Machine-learning estimates, not calculations

Compound  Space group  System  Functional  Remark  Result
monoclinic HfO$_{2}$  -  Cu-on-Hf substitution complexed with a S-on-O substitution  ML-estimated HSE06  shallow levels aren't counted  (1+/3+) CTL above the VBM 1.88 eV
4H-SiC  P6_3mc  vacancy-assisted diffusion of substitutional manganese on carbon sites, q = -1  estimated HSE06  -  migration barrier 4.46 eV
tetragonal ZrO$_{2}$  -  Mn diffusing interstitially, doubly positive  surrogate HSE06  -  migration barrier 2.18 eV
β-Si3N4  P63/m  B on Si's site next to C on N's site  ML-estimated HSE06  -  association energy (isolated defects minus complex) for (B$_{Si}$–C$_{N}$)[1+] from B$_{Si}$[0] + C$_{N}$[1+] 1.49 eV